Machine-learning estimates for real and hypothetical materials

ML-r2SCAN+rVV10 predicts that a HfTe₃(001)/SiSe₂(010) junction (remark: this method failed a lab check) has a work of separation W_sep of 0.21 J/m2. ML-r2SCAN+rVV10 gives a NaHF₂(112̄0)/TiS₂(0001) junction (remark: this method failed a lab check) a work of separation W_sep of 0.19 J/m2. ML-r2SCAN+rVV10 predicts that a CaSnF₆(011̄2)/Ca₃SnO(100) junction (remark: this method failed a lab check) has a work of separation W_sep of 1.85 J/m2. ML-r2SCAN+rVV10 predicts that a Ba₂OTe(001)/GaAs(111)B junction (remark: this method failed a lab check) has a work of separation W_sep of 0.62 J/m2. ML-r2SCAN+rVV10 gives a MgAu(110)/CuGaSe₂(110) junction (remark: this method failed a lab check) a work of separation W_sep of 1.08 J/m2. ML-r2SCAN+rVV10 gives a Li(100)/RbCl(100) junction (remark: this method failed a lab check) a work of separation W_sep of 0.20 J/m2. ML-r2SCAN+rVV10 gives R-3m PdCoO2(0001) on Fm-3m GeTe(110) (remark: this method failed a lab check) a work of separation W_sep of 3.29 J/m2. ML-r2SCAN+rVV10 predicts that C2 Ni5Ge3(100) on P63/mmc NiSb(10-10), fit 3 (remark: this method failed a lab check) has a work of separation W_sep of 2.18 J/m2. ML-r2SCAN+rVV10 predicts that an Y₅Si₃(101̄0)/hexagonal GaN(0001)A junction (remark: this method failed a lab check) has a work of separation W_sep of 3.42 J/m2. ML-r2SCAN+rVV10 predicts that a Ta₃N₅(110)/SrN₆(001) junction (remark: this method failed a lab check) has a work of separation W_sep of 0.89 J/m2. ML-r2SCAN+rVV10 predicts that F-43m GaN(110) on Fm-3m NaBr(100) (remark: this method failed a lab check) has a work of separation W_sep of 0.52 J/m2. ML-r2SCAN+rVV10 predicts that an Os(0001)/ZrPtGe(001) junction (remark: this method failed a lab check) has a work of separation W_sep of 4.40 J/m2. ML-r2SCAN+rVV10 predicts that I-42d CdGeAs2(110) on P-3m1 HfS2(0001) (remark: this method failed a lab check) has a work of separation W_sep of 0.23 J/m2. ML-r2SCAN+rVV10 predicts that a Cu(100)/CuGaS₂(101) junction, lattice match 2 (remark: this method failed a lab check) has a work of separation W_sep of 1.47 J/m2. ML-r2SCAN+rVV10 gives F-43m BN(110) on P63/mcm Hf5Si3(10-10) (remark: this method failed a lab check) a work of separation W_sep of 2.96 J/m2. ML-r2SCAN+rVV10 predicts that an AlInP₂(001) [zincblende (100)]/PbS(100) junction, lattice match 2 (remark: this method failed a lab check) has a work of separation W_sep of 0.79 J/m2. ML-r2SCAN+rVV10 predicts that a PtSi(100)/MgB₂(0001) junction (remark: this method failed a lab check) has a work of separation W_sep of 3.84 J/m2. ML-r2SCAN+rVV10 predicts that a MnIr(101)/SrZrN₂(101̄4) junction (remark: this method failed a lab check) has a work of separation W_sep of 1.87 J/m2. ML-r2SCAN+rVV10 predicts that a hexagonal NbN(101̄0)/Si(111) junction (remark: this method failed a lab check) has a work of separation W_sep of 2.12 J/m2. ML-r2SCAN+rVV10 predicts that P-3m1 ZrSe2(0001) on R-3m BaSiF6(10-10) (remark: this method failed a lab check) has a work of separation W_sep of 0.22 J/m2. ML-r2SCAN+rVV10 predicts that a GdGaO₃(100)/cubic LaAlO₃(110) junction, lattice match 2 (remark: this method failed a lab check) has a work of separation W_sep of 3.38 J/m2. ML-r2SCAN+rVV10 predicts that a PdCoO₂(011̄2)/cubic La(111) junction, lattice match 2 (remark: this method failed a lab check) has a work of separation W_sep of 3.65 J/m2. ML-r2SCAN+rVV10 gives a LaMg₃(100)/Sr₃GeO(100) junction (remark: this method failed a lab check) a work of separation W_sep of 1.02 J/m2. ML-r2SCAN+rVV10 gives a Ti(101̄0)/MgCl₂(0001) junction (remark: this method failed a lab check) a work of separation W_sep of 0.36 J/m2. ML-r2SCAN+rVV10 gives a Pd(100)/NdCd(110) junction (remark: this method failed a lab check) a work of separation W_sep of 3.90 J/m2. ML-r2SCAN+rVV10 gives a ZrSiO₄(110)/Ba₂CaWO₆(001) junction (remark: this method failed a lab check) a work of separation W_sep of 1.21 J/m2. ML-r2SCAN+rVV10 gives Fmmm Rb2P3(111) on P63/mmc MnSb(10-10) (remark: this method failed a lab check) a work of separation W_sep of 0.50 J/m2. ML-r2SCAN+rVV10 gives an YOF(0001)/AgI(110) junction (remark: this method failed a lab check) a work of separation W_sep of 0.19 J/m2. ML-r2SCAN+rVV10 predicts that a FePd(001)/NaMgF₃(101) junction (remark: this method failed a lab check) has a work of separation W_sep of 0.81 J/m2. ML-r2SCAN+rVV10 gives a KErS₂(101̄4)/Cs₂PbCl₆(110) junction (remark: this method failed a lab check) a work of separation W_sep of 0.39 J/m2. ML-r2SCAN+rVV10 predicts that R-3m CsICl2(0001) on Pm-3m MgAg(110) (remark: this method failed a lab check) has a work of separation W_sep of 1.14 J/m2. ML-r2SCAN+rVV10 gives a Na₂S(110)/KMgF₃(100) junction (remark: this method failed a lab check) a work of separation W_sep of 0.59 J/m2.